Rough figures, taken from calculations and perturbed at random

compound, symmetry, case, method, result
4H-carborundum, "P6_3mc, no. 186", (Sc_Si + Al_Si) complex, approximate hybrid DFT (HSE06), acceptor level (-1/0) below Ec 3.2 eV
m-hafnium dioxide, -, (Y_Hf + W_Hf) complex, approximate hybrid DFT (HSE06), double acceptor level (-2/-1) above Ev 5.2 eV